{"formula": "trigonal BaCa2O3", "sg": "P-3m1", "xc": "ML-HSE06", "electronic permittivity": 3.54}
{"formula": "monoclinic BaTeO3 (barium tellurite)", "sg": "P21/c", "xc": "ML-r²SCAN", "electronic permittivity by r2SCAN": 3.51}
{"formula": "monoclinic LaAlO3 (LAO)", "sg": "C2/c", "xc": "ML-r²SCAN", "electronic permittivity by r2SCAN": 3.42}
{"formula": "orthorhombic NiZn2O3", "sg": "Imm2", "xc": "ML-r²SCAN", "electronic permittivity": 5.00}
{"formula": "Sr2Mn3O8", "sg": "R-3m", "xc": "ML-r²SCAN", "electronic permittivity by r2SCAN": 5.42}
{"formula": "monoclinic Be2FeGaO6", "sg": "P21/c", "xc": "ML-r2SCAN+U and HSE06", "electronic permittivity": 6.09}
{"formula": "cubic Ba2NH (barium nitride hydride)", "sg": "Fd-3m", "xc": "ML-HSE06", "electronic permittivity": 5.40}
{"formula": "CoFeAs4O12", "sg": "C2/c", "xc": "ML-HSE06", "electronic permittivity": 3.23}
{"formula": "monoclinic MgNiH3BV2O10", "sg": "C2/c", "xc": "ML-HSE06", "electronic permittivity": 3.28}
{"formula": "rhombohedral SrAgSCl", "sg": "R-3m", "xc": "ML-HSE06", "electronic permittivity": 4.06}
{"formula": "Fr5InTe4", "sg": "P-42m", "xc": "ML-r²SCAN", "electronic permittivity by r2SCAN": 4.21}
{"formula": "orthorhombic CaLaInO4", "sg": "P212121", "xc": "ML-r²SCAN", "electronic permittivity by r2SCAN": 4.15}
{"formula": "rhombohedral Li2HfS3", "sg": "R-3", "xc": "ML-HSE06", "electronic permittivity": 5.83}
{"formula": "tetragonal Li9TaNb2Se4O8", "sg": "I-42m", "xc": "ML-r²SCAN", "electronic permittivity by r2SCAN": 3.86}
{"formula": "monoclinic NiAs2O7", "sg": "P21", "xc": "ML-r2SCAN+U", "electronic permittivity": 5.81}
{"formula": "tetragonal CaYAlO4 (CALYO)", "sg": "I4mm", "xc": "ML-r²SCAN", "electronic permittivity": 3.77}
{"formula": "monoclinic U3F12·H2O", "sg": "Cm", "xc": "ML-HSE06", "electronic permittivity": 2.65}
{"formula": "hexagonal Sm3CuSnS7", "sg": "P63", "xc": "ML-HSE06", "electronic permittivity": 6.63}
{"formula": "triclinic Ag3Be8VTe12", "sg": "P1", "xc": "ML-r²SCAN", "electronic permittivity by r2SCAN": 9.7}
{"formula": "orthorhombic Cs2CuF4", "sg": "Cmce", "xc": "ML-r2SCAN and HSE06", "electronic permittivity": 2.33}
{"formula": "monoclinic NaMg2Ga2I8Br3", "sg": "C2/m", "xc": "ML-r2SCAN and r2SCAN+rVV10", "electronic permittivity": 3.66}
{"formula": "cubic Fr3CrF6", "sg": "Fm-3m", "xc": "ML-r2SCAN+U and HSE06", "electronic permittivity": 2.40}
{"formula": "tetragonal CdAl2S4 (cadmium thioaluminate)", "sg": "I-4", "xc": "ML-r²SCAN", "electronic permittivity by r2SCAN": 4.62}
{"formula": "cubic Mg(CN)2", "sg": "P-43m", "xc": "ML-r²SCAN", "electronic permittivity by r2SCAN": 2.14}